Surrogate-model predictions

cubic Mg₂Ge (111) on top of orthorhombic ZrGeTe₄ (010) | ML-estimated r²SCAN+rVV10 | W_sep 0.39 J/m^2
Pm-3n V3Sb(110) on Pm-3m Sr3SnO(110) | ML-estimated r²SCAN+rVV10 | W_sep 1.82 J/m^2
Pm-3m YPt3(100) on P4/mmm Ba2Nb5O9(001) | ML-estimated r²SCAN+rVV10 | W_sep 2.58 J/m^2
P-3m1 PtS2(0001) on P-3m1 SrMg2Sb2(0001) | ML-estimated r²SCAN+rVV10 | W_sep 0.54 J/m^2
orthorhombic CaCl₂ (010) on top of cubic Cs₂TeCl₆ (110) | ML-estimated r²SCAN+rVV10 | W_sep 0.21 J/m^2
tetragonal Sn (100) on top of orthorhombic Nb₃B₄ (001) | ML-estimated r²SCAN+rVV10 | W_sep 2.94 J/m^2
Im-3m Nb(100) on Pa-3 MgTe2(100) | ML-estimated r²SCAN+rVV10 (remark: this method failed a lab check: work of separation) | W_sep 2.74 J/m^2
P63/mcm Y5Ge3(0001) on P-3m1 BaMg2Bi2(0001) | ML-estimated r²SCAN+rVV10 (remark: this method failed a lab check: work of separation) | W_sep 2.1 J/m^2